Output of a DFT surrogate for known or invented materials.

We ran ML-r²SCAN+rVV10 on melt-quenched amorphous 50.8Al$_{2}$O$_{3}$·38.7ZrO$_{2}$·10.5La$_{2}$O$_{3}$ (remark: a learned potential made the glass) and found that its Young's modulus is 130 GPa. We ran ML-hybrid DFT (HSE06) on the (10-14) surface of BaTa2Nb2O11 [R-3m] (from the bulk band edges) and found that its VBM depth below vacuum is 8.3 eV. When CoGa2Hf [Cmcm] is calculated with ML-DFT (r2SCAN), the modulus of elasticity in shear is 81 GPa. When Fe (110) deposited on NbB (111) is calculated with ML-r²SCAN+rVV10 (remark: this method failed a lab check), the work of separation is 4.6 J m⁻². When a neutral Rb monovacancy in Rb$_{2}$MnTe$_{2}$ [Ibam, no. 72] (μ_Rb at the Rb-rich limit) is calculated with ML-r²SCAN+rVV10, the E$_{form}$ is 2.9 eV. We ran ML-DFT (r2SCAN) on La$_{3}$InO$_{6}$ [R$\bar{3}$, no. 148] and found that its static dielectric constant ε$_{0}$ is 15. We ran ML-DFT (r2SCAN) on a-Ni$_{62}$Au$_{30}$Bi$_{8}$ (remark: a learned potential made the glass) and found that its ΔE$_{f}$ is 0.2 eV/atom. We ran ML-r²SCAN with HSE06 band edges on a Mo$_{3}$Ga/SiGe (100) Schottky contact (remark: this method failed a lab check) and found that its φ$_{Bn}$ is 0.6 eV. We ran ML-HSE06 + spin-orbit coupling on In0.75Ga0.25As/In0.75Ga0.25P on AlAs0.5625P0.4375(001) (remark: this method failed a lab check) and found that its valence band discontinuity ΔE$_{v}$ (positive if higher in the first layer) is 0.7 eV. When Pb3S4 [R-3m] is calculated with ML-r²SCAN+rVV10, the bare plasma frequency ω$_{pl}$ is 2.7 eV. When Y$_{2}$SiO$_{5}$ [Pnma, no. 62] is calculated with ML-DFT (r2SCAN), the formation enthalpy is -3.6 eV/atom. When the Bi$_{2}$In$_{3}$O$_{8}$(111) surface [C2/m, no. 12] is calculated with ML-RPBE, the hydrogen adsorption energy calculated with the RPBE functional is -1.7 eV.